Crystal	Space group	Case	Functional	Remark	Result
tetragonal sodium hexafluorotantalate (001) surface	P4_2/mcm, No. 132	from the bulk band edges	ML-DFT-r2SCAN	-	ionization potential 9.99 eV
monoclinic Na2Cu4S3	C2/m, No. 12	Zn atom occupying a Cu lattice site (ZnCu), at the defect's most favorable μ limit	ML-r²SCAN with HSE06 band edges	further charges may be stable	formation energy with Fermi level in mid gap 1.02 eV
tetragonal Ag5AuF8	I-4, No. 82	-	ML-DFT-r2SCAN	-	electronic permittivity 4.44
MgSc2S4(110) [Fd-3m]/MoO3(100) [Pnma] interface	-	-	ML-r²SCAN+rVV10 with HSE06 band edges	-	valence offset (film less substrate) 2.55 eV
monoclinic Mg23Zn16Ga3Pt14	C2/m, No. 12	-	ML-DFT-r2SCAN	-	shear modulus 38.5 GPa
Cd0.5625Hg0.4375Se/InP heterojunction, strained to Hg0.625Mg0.375Se (110)	-	-	ML-HSE06+SOC	this method failed a lab check	hole barrier from the first layer into the second -0.12 eV
GeS2	P42/nmc	N on S's site	ML-DFT-HSE06	further charges may be stable	transition level above valence band (0/-1) 1.13 eV
Hf3Sr/a-HfO2 stack	-	-	ML-DFT-r2SCAN	a learned potential made the glass; this method failed a lab check	effective work function 3.25 eV